## Au<sub>6</sub>H<sub>6</sub>AsIO<sub>2</sub> (space group P-1)
ML-r2SCAN+rVV10 shifted to the HSE06 gap results
refractive-index anisotropy at 589 nm: 0.63

## ZnGe(PO4)2 (space group C2/m)
ML-r2SCAN shifted to the HSE06 gap results
refractive-index anisotropy at 589 nm: 0.044

## Na<sub>4</sub>Ag<sub>2</sub>SbP (space group Amm2)
ML-r2SCAN+rVV10 shifted to the HSE06 gap results
refractive-index anisotropy at 589 nm: 1.74

## Li<sub>2</sub>EuSnTeS<sub>3</sub> (space group Cm)
ML-r2SCAN shifted to the HSE06 gap results
refractive-index anisotropy at 589 nm: 0.248

## scandium gallium hafnium oxide (ScGaHfO<sub>5</sub>) (space group I4/mmm)
ML-r2SCAN shifted to the HSE06 gap results
refractive-index anisotropy at 589 nm: 0.027

## La6CuAgS10 (space group R3m)
ML-r2SCAN shifted to the HSE06 gap results
refractive-index anisotropy at 589 nm: 0.041

## titanium tin lead oxide (TiSnPbO<sub>6</sub>) (space group P-31c)
ML-r2SCAN shifted to the HSE06 gap results
refractive-index anisotropy at 589 nm: 0.101

## strontium yttrium gallium selenide (Sr<sub>2</sub>YGaSe<sub>5</sub>) (space group Cmc2<sub>1</sub>)
ML-r2SCAN shifted to the HSE06 gap results
refractive-index anisotropy at 589 nm: 0.103

## CuAl<sub>2</sub>O<sub>3</sub>(OH) (space group Pnna)
ML-r2SCAN shifted to the HSE06 gap results
refractive-index anisotropy at 589 nm: 0.085

## Sr4As5Si4O22 (space group Pbcn)
ML-r2SCAN+U shifted to the HSE06 gap results
refractive-index anisotropy at 589 nm: 0.028

## elemental chlorine (space group Cmce)
ML-r2SCAN+rVV10 shifted to the HSE06 gap results
refractive-index anisotropy at 589 nm: 0.87

## Nd<sub>3</sub>Si<sub>2</sub>Te<sub>8</sub>Cl (space group P1)
ML-r2SCAN shifted to the HSE06 gap results
refractive-index anisotropy at 589 nm: 0.31

## lithium tin oxide (Li<sub>2</sub>Sn<sub>2</sub>O<sub>3</sub>) (space group Pnma)
ML-r2SCAN+rVV10 shifted to the HSE06 gap results
refractive-index anisotropy at 589 nm: 0.238

## KSc(SO<sub>4</sub>)<sub>2</sub> (space group C2/m)
ML-r2SCAN shifted to the HSE06 gap results
refractive-index anisotropy at 589 nm: 0.0232

## Ca<sub>2</sub>YAgSn<sub>10</sub>Se<sub>6</sub>S<sub>8</sub> (space group P1)
ML-r2SCAN shifted to the HSE06 gap results
refractive-index anisotropy at 589 nm: 0.57

## C12H8Ag3N14O6 (space group P-1)
ML-r2SCAN+rVV10 shifted to the HSE06 gap results
refractive-index anisotropy at 589 nm: 0.56